Surrogate-model predictions

monoclinic HfO2, S_O-Ni_i complex / ML-estimated HSE06 (remark: shallow levels aren't counted) / transition level for 0/-1 relative to the VBM 5.28 eV
bixbyite In2O3, C on O's site next to Fe on In's site / surrogate HSE06 (remark: shallow levels aren't counted) / transition level for +3/+1 relative to the VBM 2.55 eV
4H-SiC, Ba on C's site next to interstitial N / ML-HSE06 (remark: shallow levels aren't counted) / +2/+1 level, VBM-referenced 0.55 eV
β-Ga2O3, nearest-neighbour pair of the Ga interstitial and Mo on the Ga sublattice / ML-HSE06 (remark: shallow levels aren't counted) / +3/+2 ionization level above the VBM 3.36 eV
bixbyite Sc2O3, Ni replacing a Sc atom beside F substituting for O / ML-HSE06 (remark: shallow levels aren't counted) / energy of the +2/+1 transition above the valence band top 0.58 eV
rhombohedral LaAlO3, Sr on La's site next to interstitial K / ML-HSE06 (remark: shallow levels aren't counted) / (+1/0) level measured from the valence band maximum 0.11 eV
w-AlN, Y at an Al site beside Re substituting for Al / ML-HSE06 (remark: shallow levels aren't counted) / ε(+1/0) above the valence band maximum 3.26 eV
monoclinic ZrO2 (P21/c), extra C atom between lattice sites in the first coordination shell of interstitial F / ML-predicted HSE06 (remark: shallow levels aren't counted) / ε(+3/+1) referenced to the valence band edge 2.96 eV
β-Si3N4 (P63/m), vacancy on the Si site beside La in place of one Si atom / ML-predicted HSE06 (remark: shallow levels aren't counted) / 0/-1 level relative to the VBM 1.47 eV
Cu2O (Pn-3m), first-neighbour pair formed by Y at a site normally held by Cu and the C interstitial / ML-estimated HSE06 (remark: shallow levels aren't counted) / (+2/+1) level measured from the valence band maximum 0.44 eV
2H-MoS2 (P63/mmc), Li substituting for Mo immediately neighbouring the C-on-S substitution / ML-HSE06 (remark: shallow levels aren't counted) / position of the +1/0 level above the VBM 0.14 eV
periclase (MgO), Al_Mg-Sn_Mg complex / estimated HSE06 (remark: shallow levels aren't counted) / transition level for +3/+1 relative to the VBM 4.12 eV
α-quartz SiO2, 1NN complex of an extra Cu atom between lattice sites with an interstitial Cu atom / estimated HSE06 (remark: shallow levels aren't counted) / transition level above valence band (+2/0) 4.11 eV
HfZrO4 (Pc), complex of Ti on the Zr site and a C_i interstitial, an ordered alloy / ML-predicted HSE06 (remark: shallow levels aren't counted) / transition level above valence band (-2/-3) 4.36 eV
alpha-Al2O3 (R-3c), Be on Al's site next to interstitial Li / ML-estimated HSE06 (remark: shallow levels aren't counted) / energy of the +2/+1 transition above the valence band top 0.45 eV
zinc-blende InP (F-43m), Hf on In's site next to interstitial H / estimated HSE06 (remark: shallow levels aren't counted) / ε(+2/0) referenced to the valence band edge 0.81 eV